Estimated by a model fitted to DFT

formula  method  remark  work of separation [J m-2]
NiMnSb(111) (F-43m)/ThCl4(100) (I4_1/amd)  surrogate r2SCAN+rVV10  this method failed a lab check: work of separation  0.53
NbAs(103) (I4_1md)/Y2BiO2(101) (I4/mmm)  surrogate r2SCAN+rVV10  -  0.97
P213 PdGa(100) on Fd-3m Ge(111)  surrogate r2SCAN+rVV10  this method failed a lab check: work of separation  1.89
SbI3(0001) (R-3)/GeTe(111) (Fm-3m)  surrogate r2SCAN+rVV10  -  0.33
NbGe2(0001) (P6_222)/Ti3AlC(100) (Pm-3m)  surrogate r2SCAN+rVV10  -  3.68
RuAl(110) in contact with Sn-terminated Ti2SnC(0001) (211 MAX structure)  surrogate r2SCAN+rVV10  this method has passed no lab check, and failed one on pairs that react  3.05
Mo(100) (Im-3m)/Sn(101) (I4_1/amd)  surrogate r2SCAN+rVV10  -  3.81
CuAlO2(10-10) (P6_3/mmc)/Bi2OS2(001) (P4/nmm)  surrogate r2SCAN+rVV10  -  0.39
Mo3Si(110) (Pm-3n)/ZrGe(001) (Pnma)  surrogate r2SCAN+rVV10  -  3.78
ScRh3(110) (Pm-3m)/Pt2Si(112) (I4/mmm)  surrogate r2SCAN+rVV10  -  4.32
R-3c Ga2O3(0001) on Fm-3m SrO(100)  surrogate r2SCAN+rVV10  -  1.67
Ag(001) in contact with Ga2O3(11−20) (corundum structure)  surrogate r2SCAN+rVV10  this method failed a lab check: a work of adhesion's change between two substrates  1.09
TaO2(100) (P4_2/mnm)/CuInS2(103) (I-42d)  surrogate r2SCAN+rVV10  this method failed a lab check: work of separation  1.09
ZrGe(110) (Pnma)/Ti2AlC(0001) (P6_3/mmc)  surrogate r2SCAN+rVV10  -  3.27
P-3m1 Ag2F(01-11) on I4/mmm HfH2(112)  surrogate r2SCAN+rVV10  -  2.51
Re(0001) on MoN(10−11) (δ-MoN structure)  surrogate r2SCAN+rVV10  this method has passed no lab check, and failed one on pairs that react  4.7
Bi2Ru2O7(100) (Fd-3m)/NiB(010) (Cmcm)  surrogate r2SCAN+rVV10  -  1.27
Ia-3 Gd2O3(110) on Ia-3 Lu2O3(110)  surrogate r2SCAN+rVV10  -  2.77
In(101) (I4/mmm)/CrCl3(0001) (R-3)  surrogate r2SCAN+rVV10  this method failed a lab check: work of separation  0.26
Ni(100) (Fm-3m)/TaN(11-20) (P-6m2)  surrogate r2SCAN+rVV10  -  4.06
Co3O4(100) (Fd-3m)/SrHCl(001) (P4/nmm)  surrogate r2SCAN+rVV10  -  1.11
Pt2Si(112) (I4/mmm)/IrO2(110) (P4_2/mnm)  surrogate r2SCAN+rVV10  -  2.07
YPt3(100) (Pm-3m)/Ba4Sb2O(001) (I4/mmm)  surrogate r2SCAN+rVV10  this method failed a lab check: work of separation  1.81
F-43m ZnS(110) on Pnma ThSe2(100)  surrogate r2SCAN+rVV10  -  0.26